## cubic copper (Cu) in Fm-3m, #225, dilute solid solution of molybdenum
ML-r²SCAN results
impurity solution energy relative to its pure element: 2.04 eV